Surrogate-model predictions

According to estimated r²SCAN+rVV10, an Al(111) coating on TiB(210) (remark: this method has passed no lab check, and failed one on pairs that react) has an interface separation energy of 3.4 J m⁻².